Approximate values: calculated results with some random noise added.

For Ga incorporated on Ge or Si sites at the boundary between the Ge layer and the underlying Si(110) (0.8×10¹⁴ atoms/cm²), we find the approximate r²SCAN interfacial segregation energy (Ge bulk reference) to be about 0.03 eV.
Within the approximate r²SCAN approximation, the 3D migration barrier for Pt diffusing interstitially in cubic calcium difluoride (Fm-3m, #225, fluorite-type, neutral charge state) takes the value 0.3 eV.
Approximate r²SCAN predicts the unrelaxed work of adhesion for crystalline Nb3Ta on amorphous HfSiO4 with 7 O/nm² between them (remark: a learned potential made the glass) to be 0.78 J m-2.
The approximate r²SCAN functional places the energy barrier for migration along [0 0 1] for Br diffusing interstitially in tetragonal hafnium orthosilicate (I4_1/amd, #141, zircon-type, 1+ charge state) at about 0.7 eV.
